These calculated values have been blurred a little, so none is exact

| Crystal | Symmetry | System | Functional | Remark | Result |
|---|---|---|---|---|---|
| gallium nitride (GaN) | - | P(N)–V(Ga) | approximate DFT-HSE06 | P_N–v_Ga can rearrange into a lower defect | binding energy E_b for (P(N)-V(Ga))′′′ formed from P(N)^× + V(Ga)′′′ (positive = bound) 1.26 eV |
| β-gallium oxide | - | interstitial tantalum (Ta(i)) diffusion, triply positive | approximate DFT-r2SCAN | In r2SCAN a form with the displaced host atom further from the guest, or the host further rearranged, lies up to 0.5 eV below the lowest compact form | migration barrier E_m in the [0 0 1] direction 1.05 eV |
| silicon (Si) | - | Pt(Si)–S(Si) | approximate DFT-HSE06 | - | binding energy E_b for (Pt(Si)-S(Si))^× formed from Pt(Si)′ + S(Si)^• (positive = bound) 1.9 eV |
| m-hafnium oxide | - | Mg(Hf)–H(i) | approximate DFT-HSE06 | - | binding energy E_b for (Mg(Hf)-H(i))′′′ formed from Mg(Hf)′′ + H(i)′ (positive = bound) -0.36 eV |
| IGZO (InGaZnO4) | No. 10 | Hf(In)–Li(Zn), ordered alloy phase | approximate DFT-HSE06 | - | binding energy E_b for Fermi energy at mid-gap (positive = bound) 0.24 eV |
| sinoite (disilicon dinitride oxide) | - | O(N)–H(i) | approximate DFT-HSE06 | the host may rearrange around O_N–H_i(-2) | (0/2-) charge transition level below the CBM 0.63 eV |
| molybdenite (molybdenum disulfide) | No. 194 | O(S)–Se(S) | approximate DFT-HSE06 | - | binding energy E_b for (O(S)-Se(S))^× formed from O(S)^× + Se(S)^× (positive = bound) 0.19 eV |
| alpha-alumina | No. 167 | Y(Al)–Zr(Al) | approximate DFT-HSE06 | - | binding energy E_b for neutral pair from neutral constituents (positive = bound) 0.15 eV |
| 4H-silicon carbide | - | silicon-vacancy-assisted migration of silicon-site tin, net charge 0, unpaired electrons: 2 | approximate DFT-r2SCAN | - | E_m in the (0 0 1) plane 5.43 eV |
| aluminum nitride (AlN) | - | Ge(Al)–Hf(Al) | approximate DFT-HSE06 | - | binding energy E_b for (Ge(Al)-Hf(Al))′ formed from Ge(Al)′ + Hf(Al)^× (positive = bound) 0.71 eV |
| alpha-quartz silica | - | Al(Si)–C(Si) | approximate DFT-HSE06 | - | acceptor ionization energy (0/-) 1.69 eV |
| C | Fd-3m | Sn on C's site next to interstitial H | approximate DFT-HSE06 | - | binding energy E_b for Fermi energy at the conduction band edge (positive = bound) 0.01 eV |
| zinc-blende AlAs | F-43m | Be on Al's site next to Be on Al's site | approximate DFT-HSE06 | - | binding energy E_b for (Be(Al)-Be(Al))′ formed from Be(Al)′ + Be(Al)′ + h⁺ (positive = bound) -0.07 eV |
| gallium antimonide (GaSb) | - | Te(Sb)–H(i) | approximate DFT-HSE06 | the host may rearrange around Te_Sb–H_i(0); the host may rearrange around H_i(-1) | binding energy E_b for Fermi energy at the conduction band edge (positive = bound) 0.77 eV |
| HfZrO4 | Pc | Y on Hf's site next to Y on Hf's site, an ordered alloy | approximate DFT-HSE06 | - | binding energy E_b for Fermi energy at the conduction band edge (positive = bound) -0.02 eV |
| 2H-tungsten disulfide | - | V(S)–V(W) | approximate DFT-HSE06 | - | binding energy E_b for neutral pair from neutral constituents (positive = bound) 1.95 eV |
| zinc telluride (ZnTe) | - | tellurium-vacancy-assisted migration of tellurium-site phosphorus, singly positive | approximate DFT-HSE06 | - | E_m (3D) 2.95 eV |
| β-silicon nitride | - | interstitial indium (In(i)) diffusion, singly positive | approximate DFT-HSE06 | - | migration barrier E_m in the [0 0 1] direction 0.04 eV |
| zircon-type hafnium silicate | - | interstitial hydrogen (H(i)) diffusion, singly negative | approximate DFT-r2SCAN | - | E_m (3D) 0.85 eV |
| cadmium telluride (CdTe) | - | interstitial helium (He(i)) diffusion, net charge 0 | approximate DFT-HSE06 | - | E_m (3D) 1.02 eV |
| indium phosphide (InP) | - | phosphorus-vacancy-assisted migration of phosphorus-site sulfur, net charge 0 | approximate DFT-r2SCAN | - | E_m (3D) 2.08 eV |
| m-zirconia | - | Y(Zr)–F(i) | approximate DFT-HSE06 | Y_Zr–F_i(0) can rearrange into a lower defect; the host may rearrange around Y_Zr–F_i(0); Y_Zr–F_i can rearrange into a lower defect | (0/2-) charge transition level above the VBM 2.07 eV |
| zinc-blende Si0.5Ge0.5 | - | As(Si)–B(Ge), ordered alloy phase | approximate DFT-HSE06 | - | binding energy E_b for Fermi energy at the conduction band edge (positive = bound) 0.14 eV |
| bcc tantalum | - | tantalum-vacancy-assisted migration of tantalum-site copper | approximate DFT-r2SCAN | - | E_m (3D) 0.77 eV |